Approximate values: calculated results with some random noise added.

This section concerns As_Ge or As_Si at the Ge/Si0.25Ge0.75(001) heterointerface (0.79×10¹⁴ cm⁻²) (remark: the alloy is an ordered stand-in), whose segregation energy from bulk Ge in approximate r2SCAN is about 0.0 eV.
With exchange and correlation described by approximate r2SCAN, the ΔE_m ([0 0 1] direction) for interstitial H (H(i)) diffusion in ZrSiO4 (I4_1/amd, tetragonal, zircon-type, singly positive) is about 0.3 eV.
Note that the approximate r²SCAN+rVV10 rigid work of separation for VSe2/1L-ZrNCl is 0.09 J/m^2.
The metastable (7+/6+) transition level above the valence band obtained with approximate r2SCAN for the Al-S pair (AlHf–SO) in monoclinic HfO2 (P2_1/c, monoclinic) (remark: Al_Hf–S_O(+7) has rearranged away from the named sites; the host may rearrange around Al_Hf–S_O(+7); Al_Hf–S_O(+7) may not be converged; a level of Al_Hf–S_O may be missing) is 0.45 eV.
If approximate r2SCAN is used for substitutional B on the Al, Ga or In site at the In0.5Al0.5P/In0.5Ga0.5P(001) heterointerface (0.78×10¹⁴ cm⁻²), the resulting shift of the VBO and CBO (In0.5Al0.5P − In0.5Ga0.5P) is about 0.01 eV.
Approximate r2SCAN predicts the free energy of grain boundary segregation for Bi in Pd at 700 K to be -0.50 eV.
The approximate r2SCAN value of the migration barrier within the (0 0 1) plane for diffusion of N-site S via N vacancies in GaN (P6_3mc, hexagonal, wurtzite, doubly positive) (remark: The guest and the vacancy have formal charges of one sign, so they may repel, and be kept together only by the definition) is 3.96 eV.
Property: impurity segregation energy (interface minus bulk In0.5Al0.5P); system: the Bi-on-P substitutional defect at the interface of In0.5Al0.5P on (001)-oriented In0.5Ga0.5P (0.78×10¹⁴ cm⁻²); approximate r2SCAN value: about -0.18 eV.
For a GaSe/Mo0.25W0.75Se2 heterobilayer (remark: this method failed a lab check: barrier for holes), the E_v(Mo0.25W0.75Se2) - E_v(GaSe) expected from approximate r²SCAN+rVV10 with HSE06 band edges is about 1.01 eV.
The approximate HSE06 data give the binding energy (isolated defects minus complex) for neutral pair from neutral constituents for the C-Si pair (CP–SiIn) in ZB InP as 1.94 eV.
Method: approximate HSE06; property: metastable (+/0) donor level above the valence band; structure: the Sn-O pair (Sn(Ga)–O(i)) in InGaZnO4 (P2/m, monoclinic, ordered arrangement of the alloy atoms) (remark: Sn_Ga–O_i(+1) is lower with its parts further apart); value: 1.77 eV.
For the acceptor ionization energy (0/-) for the C-La pair (CO–LaHf) in monoclinic HfO2, the approximate r2SCAN value is about 2.16 eV.
Density functional theory with approximate PBE0 puts the binding energy (isolated defects minus complex) for (C(Si)–C(Si))^{4-} from C(Si)^{2-} + C(Si)^{2-} for C on Si's site next to C on Si's site in β-Si3N4 (P63/m) (remark: C_Si–C_Si(-4) may not be converged) at 1.20 eV.
The approximate HSE06 value of the binding energy (isolated defects minus complex) for neutral pair from neutral constituents for the Ga-H pair (Ga(In)–H(i)) in bixbyite In2O3 is about -0.21 eV.
Here the E_seg relative to the bulk for substitutional B on Si site 5 (7 Ti and 1 Si neighbors) in the film of the amorphous Ti0.50Si0.50/Si contact (sample 9) is given by approximate r²SCAN (VASP, relaxed) as 0.22 eV.
The grain boundary segregation energy per defect that approximate HSE06 (Ansatz, on a learned potential's structure, mesh ang: 24) assigns to a Σ13(134) grain boundary in W with H in hole 2 is -1.0 eV.
We consider a Sn-for-Si substitution (SnSi) in beta-Si3N4, for which the approximate PBE0 (0/2-) transition level above the valence band is 4.46 eV.
With the approximate r2SCAN functional, the change in the band offsets of Si0.5Ge0.5 relative to Si for Pb in place of Ge or Si at the interface of Si0.5Ge0.5 on Si(001) (0.84×10¹⁴ per cm²) (remark: the alloy is an ordered stand-in) works out to 0.00 eV.
